| Crystal | Space group | System | Functional | Remark | Result |
|---|---|---|---|---|---|
| SrLaMnTiO6 | P1 | - | ML-HSE06 | - | predicted E_g 2.11 eV |
| LaTa₂Ir₂ intermetallic | I4/mmm, No. 139 | - | ML-r2SCAN | - | predicted E_g 0.00 eV |
| NaTaO₃(120) (orthorhombic perovskite structure) with a Cd(0001) overlayer | - | - | ML-r2SCAN+rVV10 | this method failed a lab check | W_sep 0.35 J/m² |
| HfRu(100)/NaCl(100) | - | - | ML-r2SCAN+rVV10 with HSE06 band edges | this method failed a lab check | n-type Schottky barrier height 1.42 eV |
| Ta₃N₅(110) covered by NaBr(100) | - | - | ML-r2SCAN+rVV10 with HSE06 band edges | - | valence band offset (NaBr relative to Ta₃N₅) -1.30 eV |
| 1L MoS₂/a-Zr₀.₆Y₀.₄O₁.₈ interface | - | - | ML-r2SCAN with hybrid band edges | a learned potential made the glass; this method failed a lab check | conduction band discontinuity (barrier for electrons) 2.69 eV |
| PdTe(101̄0) deposited on PaN(100) | - | - | ML-r2SCAN+rVV10 | this method failed a lab check | W_sep 1.97 J/m² |
| BaYCuSe3 | Cmcm | interstitial H | ML-r2SCAN+rVV10 with HSE06 band edges | further charges may be stable | (0/+1) charge transition level above the VBM 1.13 eV |
| C₁₂H₈Br₂S | Pc, No. 7 | - | ML-r2SCAN+rVV10 | - | effective mass (holes) 5.9 m0 |
| Ge14 Rh10 Ru3 Ti9 | Pm, No. 6 | - | ML-r2SCAN | - | predicted E_g 0.00 eV |
| Ba₄SrIn₂ intermetallic | R3̄m, No. 166 | (011̄5) slab | ML-r2SCAN | - | E_vac − E_F 2.45 eV |
| LaAlO3/NaSbO3 on SrZrO3(001) | - | - | an ML model of a dielectric-dependent hybrid + spin-orbit coupling | this method failed a lab check | conduction band offset (NaSbO₃ relative to LaAlO₃) -2.97 eV |